Estimates from a network trained on simulations for real and hypothetical materials (not simulated directly)

Ba₂Se₃ [I4₁md, No. 109] by ML-r2SCAN+rVV10 and r2SCAN => elastic constant C13 25 GPa